compound, space group, system, method, remark, result
Fr₂VSnO₂F₅, R32, -, ML-HSE06 hybrid DFT, -, estimated band gap 3.6 eV
amorphous In67Si25Bi8 oxide, -, -, ML-r²SCAN+rVV10, a learned potential made the glass, Young's modulus 90 GPa
(0 1 0) Ca₃Ni surface, Pnma, -, ML-r2SCAN meta-GGA, -, surface energy 0.5 J/m2
R-3m PtCoO2(0001) on C2/m NbSb2(20-1), -, -, ML-r²SCAN+rVV10, this method failed a lab check, work of separation 4.1 J/m²
(1 1 1̄) Ti₂VTe₆ surface, P1̄, -, ML-r²SCAN+D4, -, surface energy 0.2 J/m2
Sc₈Sn₄SO₃, P3, -, ML-r2SCAN meta-GGA, -, bulk modulus 88 GPa
amorphous Si84Ti16 oxynitride with 32% N, -, -, ML-r²SCAN+rVV10, a learned potential made the glass, formation energy -2.3 eV/atom
amorphous Si₁₈Y₁₆.₈Sc₃.₄O₅₂.₅N₉.₃, -, -, ML-r2SCAN meta-GGA, a learned potential made the glass, estimated gap with tail states 3.8 eV
(1 1 0) VAs₂PO₁₀ surface, C2/c, from the bulk band edges, ML-r2SCAN meta-GGA, -, ionization energy 9.7 eV
amorphous Si₂₄.₁B₁₆.₁O₃₄.₇N₂₅.₁, -, -, ML-r²SCAN+rVV10, a learned potential made the glass, formation energy -2.0 eV/atom
Ba2HfU3Mo2O16, P-1, -, ML-r²SCAN+U, -, mean electron effective mass 20 m_e
"amorphous gallium-antimony-selenium-sulfur (14 at.% Ga, 11 at.% Sb, 55 at.% Se and 20 at.% S)", -, -, an ML model of a learned potential, -, density 4.3 g/cm³